Neural-network predictions for known or invented materials (not simulated directly).

ZnSc2CrO6 [Ibca] by ML-r²SCAN+U => me* 5.2 m_0
aluminum nitride (0001)/IrSn2 interface by ML-r²SCAN with HSE06 band edges (remark: this method failed a lab check) => n-type SBH 2.57 eV
NpTe3 [Cmcm], (010) slab by ML-r²SCAN+rVV10 => workfunction 5.03 eV
Ge2SiSb3 [C2/m] by ML-r²SCAN+D4 => direction-averaged phonon thermal conductivity of the isotopically pure crystal at 300 K from the Boltzmann transport equation with r2SCAN 9.3 W/(m K)